{"formula": "La4Ga6O15", "sg": "Cm", "xc": "ML-r2SCAN", "r2SCAN-calculated ε_inf": 3.83}
{"formula": "CsSmMnSe3", "sg": "Cmcm", "xc": "ML-r2SCAN", "r2SCAN-calculated ε_inf": 5.03}